Machine-learning estimates, not calculations

* Pnma IrGe(011)/Pnma HfSi(001) stack: estimated r2SCAN+rVV10 interfacial work of separation 2.7 J/m²